Surrogate-model predictions

When the hexagonal PdTe(10-10)/chalcopyrite MgGeAs$_2$(110) interface is calculated with estimated r2SCAN+rVV10 (remark: this method failed a lab check: work of separation), the W$_{sep}$ is 0.94 J/m2.
We ran estimated r2SCAN+rVV10 on the kagome CoSn(10-10)/tetragonal Ba$_2$TiSi$_2$O$_8$(100) interface (remark: this method failed a lab check: work of separation) and found that its W$_{sep}$ is 0.97 J/m2.
We ran estimated r2SCAN+rVV10 on the anti-ThCr2Si2-type Gd$_2$BiO$_2$(001)/orthorhombic ScGe$_2$(001) interface and found that its W$_{sep}$ is 2.14 J/m2.
When the orthorhombic RuSb$_2$(010)/rhombohedral CuInO$_2$(01-12) interface is calculated with estimated r2SCAN+rVV10, the W$_{sep}$ is 1.27 J/m2.
When Fm-3m Cu(100) on P-6m2 GaSe(0001) is calculated with estimated r2SCAN+rVV10 (remark: this method failed a lab check: work of separation), the W$_{sep}$ is 0.73 J/m2.
We ran estimated r2SCAN+rVV10 on Fd-3m PrPt2(100) on Pnma Sb2Se3(100) (remark: this method failed a lab check: work of separation) and found that its W$_{sep}$ is 1.94 J/m2.
We ran estimated r2SCAN+rVV10 on the bcc K(111)/PbFCl-type NdSF(001) interface (remark: this method failed a lab check: work of separation) and found that its W$_{sep}$ is 0.71 J/m2.
When R-3m PtTe(0001) on Pa-3 PtP2(100) is calculated with estimated r2SCAN+rVV10 (remark: this method failed a lab check: work of separation), the W$_{sep}$ is 0.83 J/m2.
When the trigonal Ti$_2$O(01-11)/fcc Al(111) interface is calculated with estimated r2SCAN+rVV10, the W$_{sep}$ is 2.52 J/m2.
When P63/mmc Ta2AlC(0001) on F-43m GaAs(111)A is calculated with estimated r2SCAN+rVV10 (remark: this method failed a lab check: work of separation), the W$_{sep}$ is 2.93 J/m2.
We ran estimated r2SCAN+rVV10 on the fergusonite NdNbO$_4$(010)/tetragonal TlSe(100) interface and found that its W$_{sep}$ is 0.48 J/m2.
When the orthorhombic TiSi(210)/SiO$_2$(001) [P4$_1$2$_1$2] interface is calculated with estimated r2SCAN+rVV10 (remark: this method failed a lab check: work of separation), the W$_{sep}$ is 1.95 J/m2.
When the α2-Ti$_3$Al(10-10)/Heusler Co$_2$MnGe(100) interface is calculated with estimated r2SCAN+rVV10, the W$_{sep}$ is 4.98 J/m2.
When Pnma Ru4Si3(010) on P63/mmc Ti(0001) is calculated with estimated r2SCAN+rVV10, the W$_{sep}$ is 5.14 J/m2.
When Pnma SrZrO3(001) on P42/nmc Zn3P2(100) is calculated with estimated r2SCAN+rVV10, the W$_{sep}$ is 1.22 J/m2.
We ran estimated r2SCAN+rVV10 on the rhombohedral PdCoO$_2$(0001)/tetragonal Pd$_4$S(110) interface and found that its W$_{sep}$ is 3.83 J/m2.
We ran estimated r2SCAN+rVV10 on the orthorhombic NiSi(111)/monoclinic Ni$_3$Sn$_4$(001) interface and found that its W$_{sep}$ is 2.77 J/m2.
We ran estimated r2SCAN+rVV10 on the cubic SrTiO$_3$(100)/cubic LiCl(100) interface and found that its W$_{sep}$ is 0.61 J/m2.
We ran estimated r2SCAN+rVV10 on P63/mmc Ru(10-11) on Pm-3m YbPd(111) and found that its W$_{sep}$ is 3.38 J/m2.
When P31c Si3N4(10-10) on Pnma Sb2S3(100) is calculated with estimated r2SCAN+rVV10, the W$_{sep}$ is 1.34 J/m2.
When C2/c ZnSiO3(100) on R-3m LiRhO2(0001) is calculated with estimated r2SCAN+rVV10, the W$_{sep}$ is 2.24 J/m2.
We ran estimated r2SCAN+rVV10 on Tl(0001) in contact with Si-terminated Mo$_3$Si(110) (remark: this method has passed no lab check, and failed one on pairs that react) and found that its W$_{sep}$ is 1.32 J/m2.
When the cubic ZrB$_{12}$(100)/tetragonal NbAs(001) interface is calculated with estimated r2SCAN+rVV10, the W$_{sep}$ is 4.18 J/m2.
We ran estimated r2SCAN+rVV10 on Ti(0001) in contact with rutile-structured TiO$_2$(100) (remark: this method failed a lab check: a work of adhesion's change between two substrates) and found that its W$_{sep}$ is 3.29 J/m2.